All values below are estimates from a machine-learned model of what the named method would give, not calculations or measurements. Some random noise has been added.

Q: What is the estimated hybrid DFT (HSE06) E$_b$ for neutral defects (positive means attraction) for La on a lattice site complexed with interstitial Cu in Ge? A: 1.80 eV.
[estimated DFT (r2SCAN)] The work of separation (relaxed separated slabs minus the joined interface, per unit area, with the impurity on its preferred side) for Pd(111) bonded to α-cristobalite-structured SiO2(101) with N at 2.4 atoms per nm² in between (remark: not checked against measurements) is 0.2 J m⁻².
Note on the interface between Ta(110) and ZrO2-terminated BaZrO3(001) containing C at a coverage of 1/4 ML (remark: this method failed a lab check: a work of adhesion's change between two substrates): relaxed separation energy per unit area with estimated r²SCAN+rVV10 is about 1.78 J m⁻².
Density functional theory with estimated hybrid DFT (HSE06) puts the complex binding energy (neutral pair from neutral constituents, positive = bound) for a P atom occupying a Ca lattice site adjacent to a vacancy on the F sublattice (PCa–VF) in cubic calcium difluoride at 0.9 eV.
The short answer is that the estimated hybrid DFT (HSE06) binding energy of the complex (isolated defects minus complex) for neutral pair from neutral constituents for the (Co_{Si} + Fe_{Si}) complex in diamond cubic elemental silicon is 0.8 eV.
Going by estimated hybrid DFT (HSE06), the binding energy (positive if they attract) (between neutral defects) for a vacancy of Ti next to Hf on Ti's site in anatase TiO2 (I41/amd) should be -0.1 eV.
[estimated hybrid DFT (HSE06)] The E_bind (positive if bound) for neutral pair from neutral constituents for the S-Ti pair (S_N–Ti_i) in aluminum nitride AlN is -0.3 eV.
The binding energy (positive if they attract) (between neutral defects) obtained with estimated hybrid DFT (HSE06) for a defect pair of a Pd dopant on an In site and a Ti dopant on an In site in indium phosphide is about 1.0 eV.
Applied to a Mn atom occupying a Zr lattice site complexed with a vacant Zr site in baddeleyite (ZrO2), estimated hybrid DFT (HSE06) gives the Eb (positive means attraction) for neutral pair from neutral constituents as about 1.3 eV.
For a system consisting of an interface holding an amount of S equivalent to 0.62 ML between Cr(110) and NbN(110) (remark: not checked against measurements), the estimated DFT (r2SCAN) interfacial work of separation is 1.60 J m⁻².
Using estimated hybrid DFT (HSE06), we find that the binding energy (energy released on pairing) for neutral pair from neutral constituents for a complex of a substitutional Br impurity at the O site and a substitutional B impurity at the Sn site in tetragonal SnO is 1.0 eV.
The E_bind (neutral defects, isolated defects minus complex) for the (B_i + Co_i) complex in 3C-carborundum (F-43m), according to estimated hybrid DFT (HSE06), is 2.08 eV.
Estimated DFT (r2SCAN) relaxed separation work for an overlayer of Al(111) on MgF2(110) with O at a dose of 3.8e14 cm^-2 at the buried interface (remark: not checked against measurements): about 0.61 J m⁻².
If you need the pairing energy for neutral defects (positive means attraction) for the copper–nitrogen complex (Cuᵢ–N_O) in rutile titanium dioxide, estimated hybrid DFT (HSE06) gives 3.0 eV.
With exchange and correlation described by estimated DFT (r2SCAN), the work of separation for the Mo(110)/LaScO3(010) stack with C at a coverage of 1/4 ML between the layers (remark: not checked against measurements) is about 1.2 J m⁻².
